Machine-learning estimates, not calculations

Within ML-predicted r2SCAN+rVV10, C49 ZrSi₂(001) deposited on orthorhombic CuTe(001) is found to have a work of separation of 0.61 J/m².
Within ML-predicted r2SCAN+rVV10, Fd-3m YNi2(100) on Fm-3m LaTe(100) is found to have a work of separation of 1.68 J/m².
Within ML-predicted r2SCAN+rVV10, tetragonal ZrSiS(001) deposited on B2 YAg(111) is found to have a work of separation of 1.5 J/m².
Within ML-predicted r2SCAN+rVV10, hexagonal Hf₅Ge₃(10-10) deposited on tetragonal CuGaSe₂(110) (remark: this method failed a lab check: work of separation) is found to have a work of separation of 2.5 J/m².
Within ML-predicted r2SCAN+rVV10, hexagonal YGa₂(0001) deposited on orthorhombic Sr₂Si(100) (remark: this method failed a lab check: work of separation) is found to have a work of separation of 1.31 J/m².
monoclinic MgV₂O₆(001) deposited on trigonal ZrS₂(0001) was studied in ML-predicted r2SCAN+rVV10, where its work of separation equals 0.27 J/m².
Within ML-predicted r2SCAN+rVV10, C15 NdMg₂(100) deposited on B2 ErMg(100) is found to have a work of separation of 2 J/m².
orthorhombic YGe₃(010) deposited on orthorhombic Gd₃GaO₆(110) was studied in ML-predicted r2SCAN+rVV10 (remark: this method failed a lab check: work of separation), where its work of separation equals 1.5 J/m².
tetragonal TiAl(110) deposited on cubic C(111) was studied in ML-predicted r2SCAN+rVV10 (remark: this method failed a lab check: work of separation), where its work of separation equals 5.53 J/m².
Within ML-predicted r2SCAN+rVV10, B₂₇-TiB(101) deposited on bcc Mo(110) is found to have a work of separation of 4.88 J/m².
Within ML-predicted r2SCAN+rVV10, rhombohedral NiS(11-20) deposited on rhombohedral NaScO₂(0001) (remark: this method failed a lab check: work of separation) is found to have a work of separation of 0.78 J/m².
Within ML-predicted r2SCAN+rVV10, tetragonal V₈N(110) deposited on cubic NiMnSb(110) is found to have a work of separation of 3.44 J/m².
Within ML-predicted r2SCAN+rVV10, orthorhombic SrCaGe(001) deposited on cubic Rb₂S(111) is found to have a work of separation of 0.42 J/m².
Within ML-predicted r2SCAN+rVV10, CuZn(110) on ZrO2(001) (tetragonal zirconia structure) (remark: this method failed a lab check: a work of adhesion's change between two substrates) is found to have a work of separation of 0.67 J/m².
Within ML-predicted r2SCAN+rVV10, rhombohedral PdCoO₂(01-12) deposited on rhombohedral CuAlO₂(01-12) (remark: this method failed a lab check: work of separation) is found to have a work of separation of 2.82 J/m².
Within ML-predicted r2SCAN+rVV10, c-BN(111)B deposited on cubic C(111) is found to have a work of separation of 4.96 J/m².
P63/mmc AuSn(10-10) on P63/mmc V2AlC(10-10) was studied in ML-predicted r2SCAN+rVV10, where its work of separation equals 1.87 J/m².
cubic AcH₂(110) deposited on hexagonal La(0001) was studied in ML-predicted r2SCAN+rVV10, where its work of separation equals 1.59 J/m².
Within ML-predicted r2SCAN+rVV10, Pb(111) deposited on Al-terminated Ta₂AlC(0001) (remark: this method has passed no lab check, and failed one on pairs that react) is found to have a work of separation of 1.58 J/m².
Within ML-predicted r2SCAN+rVV10, monoclinic Hf₂Te(001) deposited on cubic BeSe(110) (remark: this method failed a lab check: work of separation) is found to have a work of separation of 0.47 J/m².
trigonal TiSe₂(0001) deposited on tetragonal PbF₄(001) was studied in ML-predicted r2SCAN+rVV10 (remark: this method failed a lab check: work of separation), where its work of separation equals 0.31 J/m².
AgMg(110) deposited on rutile-structured TiO₂(100) was studied in ML-predicted r2SCAN+rVV10 (remark: this method failed a lab check: a work of adhesion's change between two substrates), where its work of separation equals 1.24 J/m².
Within ML-predicted r2SCAN+rVV10, Fm-3m HfN(100) on R-3c CaCO3(21-34) (remark: this method failed a lab check: work of separation) is found to have a work of separation of 1.34 J/m².
V(110) deposited on corundum-structured Ga₂O₃(11−20) was studied in ML-predicted r2SCAN+rVV10 (remark: this method failed a lab check: a work of adhesion's change between two substrates), where its work of separation equals 4.25 J/m².